Surrogate-model predictions

Compound & Symmetry & Case & Functional & Remark & Result \\
\hline
monoclinic HfO$_2$ & P2$_1$/c & tin substituting for hafnium neighboring iron in an interstitial position (Sn$_{Hf}$–Fe$_{i}$) & surrogate hybrid DFT (HSE06) & shallow levels aren't counted & ε(3+/2+) − E$_v$ 1.82 eV \\
wurtzite GaN & P6$_3$mc & copper substituting for gallium neighboring a gallium monovacancy (Cu$_{Ga}$–V$_{Ga}$) & ML-predicted hybrid DFT (HSE06) & shallow levels aren't counted & ε(2−/3−) − E$_v$ 2.4 eV \\
theta-Al$_2$O$_3$ & - & rhenium substituting for aluminum neighboring silicon substituting for aluminum (Re$_{Al}$–Si$_{Al}$) & ML-predicted hybrid DFT (HSE06) & shallow levels aren't counted & ε(+/0) − E$_v$ 4.89 eV \\
4H-SiC & P6$_3$mc & platinum substituting for carbon neighboring interstitial silicon (Pt$_{C}$–Si$_{i}$) & surrogate hybrid DFT (HSE06) & shallow levels aren't counted & ε(+/0) − E$_v$ 1.76 eV \\